Compound & Symmetry & System & Theory & Ionization potential [eV] \\
\hline
C$_{3}$H$_{7}$KN$_{8}$O$_{4}$(011) & P$\bar{1}$ & - & ML-r2SCAN+rVV10 & 6.3 \\
Lu$_{7}$ScTa$_{8}$O$_{32}$ (lutetium scandium tantalum oxide) & C2 & (20$\bar{1}$) surface & ML-DFT (r2SCAN) & 7.2 \\